Surrogate-model predictions

baddeleyite (zirconium oxide), vanadium at an interstitial site adjacent to C at an interstitial site by estimated HSE06 hybrid DFT (remark: shallow levels aren't counted) -> (+6/+7) thermodynamic transition level above the valence band edge 1.75 eV